Crystal; Symmetry; Method; ε″ (interband, 1 eV)
Hf2SiSe2; R-3m; ML-r²SCAN; 10.9
La3 N7 Sc9 Zr3; P6_3/mcm, no. 193; ML-r²SCAN; 27.3
Co1 Cu2 Sc6; R-3m, no. 166; ML-r²SCAN; 30.2
Er4 Hg1 Pd1; F-43m, no. 216; ML-r²SCAN; 35.1
Ge1 In1 Sr1; P2_1/c, no. 14; ML-r²SCAN; 20.3
CaLa4Au5; P4/mmm; ML-r²SCAN; 23.6
La1 Nb1 Ni1; Pbcm, no. 57; ML-r²SCAN; 44.0
Au3 La1 Sc1; Cmcm, no. 63; ML-r²SCAN; 35.1
Ba2Gd6Zn26InPd3; Amm2; ML-r²SCAN; 44.9
Ca1 Ir1 Pt2; P4/mmm, no. 123; ML-r²SCAN; 48.0
Mn1 Ru3 V2; P2/m, no. 10; ML-r²SCAN; 46.0
La1 Mg13; Fm-3c, no. 226; ML-r²SCAN; 70
As3 Fe3 Pd15 Si1 W1; P-6m2, no. 187; ML-r²SCAN; 44.3
Sr3Mn2TcO9; P-3m1; ML-r2SCAN+U; 6.7
Ir5 Ti4 W1; P4/mmm, no. 123; ML-r²SCAN; 15.2
ordered PdIn0.75Al0.25; P4/mmm, no. 123; ML-r²SCAN; 4.56